Machine-learning estimates, not calculations

4H-SiC, single N atom replacing Si next to Se substituting for C / surrogate HSE06 (remark: shallow levels aren't counted) / charge transition level (+3/+2) below the conduction band minimum 2.83 eV
α-GaN, complex of Cl in place of one N atom and a F_i interstitial / surrogate HSE06 / charge-neutral pair binding energy 3.61 eV
HfO2 (space group Pca21), nearest-neighbour configuration of one K atom in an interstitial position and a single C interstitial / ML-estimated HSE06 (remark: shallow levels aren't counted) / transition level above valence band (+1/-1) 3.52 eV
α-Al2O3, C_Al-Cl_i pair / ML-HSE06 / binding energy of the complex formed via C_Al(+1) + Cl_i(0) → C_Al–Cl_i(+1) 2.07 eV
c-Si, nearest-neighbor pair of interstitial Fe and Pd at a Si site / ML-predicted HSE06 (remark: shallow levels aren't counted) / 0/-1 level, VBM-referenced 0.95 eV